| compound | symmetry | case | method | remark | result |
|---|---|---|---|---|---|
| GaNi15Rh49 | P3m1 | - | ML-r²SCAN | - | plasma frequency 4.16 eV |
| Pnma Ca2Si(001) on Cmc21 K2S3(010) | - | - | ML-r2SCAN+rVV10 with HSE06 band edges | - | valence offset (film less substrate) 1.84 eV |
| film of WN (10-10) on CuAl2 (101) | - | - | ML-r2SCAN+rVV10 | this method failed a lab check | work of separation 1.80 J/m² |
| Cs2Pd9Pt4Rh2Te30 | Cm | (001) surface | ML-RPBE | - | adsorption energy of OH by RPBE 0.42 eV |
| SrBr2 (001)/PbS (100) heterostructure, fit 2 | - | - | ML-r2SCAN+rVV10 with HSE06 band edges | - | valence offset (film less substrate) -2.33 eV |
| AsBiCdSe | R3m | neutral Cd vacancy defect, Cd-rich regime | ML-r²SCAN | - | formation energy 1.94 eV |
| Tl2(C2H2O4)(C2O4) | P21/c | - | ML-HSE06 | - | predicted band gap 4.05 eV |
| Pm-3m TmTl(111) on P-3m1 CaZn2As2(0001) | - | - | ML-r2SCAN+rVV10 with HSE06 band edges | this method failed a lab check; 4f levels left out | electron barrier 0.73 eV |